Rough figures, taken from calculations and perturbed at random.

The approximate r2SCAN meta-GGA data give the (+/0) donor level above the valence band for Ge on Ga's site next to a vacancy of N in wurtzite GaN (P63mc) as about 2.13 eV.
The approximate r2SCAN+rVV10 with HSE06 band edges functional places the ΔEc (WSe2 relative to BaAu2O4) for P63/mmc WSe2(0001) on I41/a BaAu2O4(110) at about -1.7 eV.
The approximate PBE0 data give the (2+/+) double donor level above the valence band for the complex formed by the oxygen vacancy and oxygen-site chlorine (V_O–Cl_O) in monoclinic zirconia as 4.58 eV.
In the approximate HSE06 hybrid DFT description of oxygen-vacancy-assisted migration of oxygen-site carbon in tetragonal strontium titanate (I4/mcm, neutral), the highest solute-jump saddle-point energy Esp is 2.36 eV.
Evaluating the pair binding energy (neutral pair from neutral constituents, > 0 is attractive) for the complex formed by aluminum-site titanium and aluminum-site germanium (Ti_Al–Ge_Al) in α-alumina (R-3c) with approximate HSE06 hybrid DFT gives about 0.29 eV.
